Estimated by a model fitted to DFT

ML-estimated HSE06 gives the $\mathrm{Fe_{Al}}$–$\mathrm{Be_{Al}}$ center in alpha-alumina (R$\bar{3}$c, rhombohedral) (remark: shallow levels aren't counted) a (2+/+) double donor level above the valence band of 0.39 eV. ML-predicted HSE06 gives the $\mathrm{F_{i}}$–$\mathrm{Y_{Ga}}$ center in β-gallium oxide (C2/m, monoclinic) (remark: shallow levels aren't counted) a (0/-) acceptor level above the valence band of 1.25 eV. surrogate HSE06 gives the $\mathrm{Cl_{Se}}$–$\mathrm{As_{Zn}}$ center in ZnSe (zinc selenide) (remark: shallow levels aren't counted) a (+/0) donor level above the valence band of 1.15 eV. surrogate HSE06 gives the $\mathrm{Pt_{Si}}$–$\mathrm{Ge_{Si}}$ center in 4H-silicon carbide (P6$_{3}$mc, hexagonal) (remark: shallow levels aren't counted) a (+/0) donor level above the valence band of 0.34 eV.